Calculated results with some random noise added

{"formula": "4H-SiC", "sg": "P6₃mc", "case": "complex formed by a Ge dopant on a Si site and the H interstitial", "xc": "approximate HSE06", "pairing energy (neutral pair from neutral constituents, > 0 is attractive) [eV]": -0.14}
{"formula": "wurtzite GaN", "sg": "P63mc", "case": "vacancy of N next to interstitial H", "xc": "approximate HSE06", "pairing energy (V_N• + Hᵢ′ ⇌ (V_N–Hᵢ)×, > 0 is attractive) [eV]": 2.1}
{"formula": "m-HfO₂", "case": "complex formed by a Si dopant on a Hf site and the O self-interstitial", "xc": "approximate HSE06", "pairing energy (E_F = E_v + E_g/2, > 0 is attractive) [eV]": 0.77}
{"formula": "alpha-quartz SiO₂", "case": "complex formed by a Ge dopant on a Si site and the O self-interstitial", "xc": "approximate HSE06", "pairing energy (neutral pair from neutral constituents, > 0 is attractive) [eV]": 0.15}
{"formula": "monoclinic ZrO₂", "sg": "P2₁/c", "case": "complex formed by a Ca dopant on a Zr site and a Cl dopant on an O site", "xc": "approximate HSE06", "pairing energy (E_F = E_v + E_g/2, > 0 is attractive) [eV]": 0.97}
{"formula": "α-Al₂O₃", "case": "complex formed by a N dopant on an O site and an O vacancy", "xc": "approximate HSE06", "remark": "N_O(+4) may not be converged", "pairing energy (p-type limit, E_F = E_v, > 0 is attractive) [eV]": -1.7}